At the ML-r2SCAN level, a (100)-oriented surface of orthorhombic KRhO2 in Pna2_1, orthorhombic shows an ionisation energy of 2.76 eV.
According to ML-r2SCAN, a (101)-oriented surface of tetragonal Rb2SeF4 in I4/mmm, tetragonal has an ionisation energy of 4.38 eV.
At the ML-r²SCAN+rVV10 level, a (0001)-oriented surface of rhombohedral TlAcSe2 in R-3m, rhombohedral shows an ionisation energy of 4.66 eV.
At the ML-r2SCAN level, a (010)-oriented surface of orthorhombic Y2MnH4 in Pnma, orthorhombic shows an ionisation energy of 3.34 eV.
At the ML-r2SCAN level, the (100) surface of CaSO4 in I41/amd shows an ionisation energy of 7.73 eV.
At the ML-r²SCAN+rVV10 level, a (110)-oriented surface of tetragonal Sr3OC4 in I4/mmm, tetragonal shows an ionisation energy of 3.79 eV.
At the ML-r2SCAN level, the (010) surface of CuAs2O6 in P-1 shows an ionisation energy of 8.19 eV.
At the ML-r2SCAN level, a (101)-oriented surface of monoclinic titanium(IV) nitride (Ti3N4) in C2/m, monoclinic shows an ionisation energy of 5.40 eV.
According to ML-r2SCAN, the (201) surface of KBiSnS3 in P21/m has an ionisation energy of 4.46 eV.
According to ML-r²SCAN+rVV10, a (120)-oriented surface of tetragonal GaAsS4 in I-4, tetragonal has an ionisation energy of 6.18 eV.
According to ML-r²SCAN+U, a (001)-oriented surface of tetragonal NiMn4O5 in I4/m, tetragonal has an ionisation energy of 4.26 eV.
According to ML-r2SCAN, a (010)-oriented surface of monoclinic BeGa2GeN4 in Pc, monoclinic has an ionisation energy of 5.87 eV.
According to ML-r²SCAN+U+rVV10, a (001)-oriented surface of triclinic Zr2Ge2O8(OH)2·H2O in P-1, triclinic has an ionisation energy of 7.60 eV.
According to ML-r2SCAN, a (10-10)-oriented surface of rhombohedral YAlBr6 in R-3, rhombohedral has an ionisation energy of 7.64 eV.
According to ML-r2SCAN, the (20-21) surface of Li4Sr4Sb3As in P63/mmc has an ionisation energy of 3.37 eV.
At the ML-r²SCAN+D4 level, a (001)-oriented surface of tetragonal yttrium oxytelluride (Y2O2Te) in I4/mmm, tetragonal shows an ionisation energy of 6.19 eV.